# ML estimates for possibly hypothetical materials (not first-principles results)

Cd3Al gate on a-ZrO2 by ML-r2SCAN meta-GGA (remark: a learned potential made the glass) → unrelaxed W_sep 1.05 J/m²
Ca3Pd gate on a-HfO2 by ML-r2SCAN meta-GGA (remark: a learned potential made the glass) → unrelaxed W_sep 2.60 J/m²
IrNb gate on a-Al2O3, with 2 O/nm² at the interface by ML-r2SCAN meta-GGA (remark: a learned potential made the glass) → unrelaxed W_sep 2.90 J/m²
Zr3Cu gate on a-Al2O3, with 4.5 O/nm² at the interface by ML-r2SCAN meta-GGA (remark: a learned potential made the glass) → unrelaxed W_sep 2.98 J/m²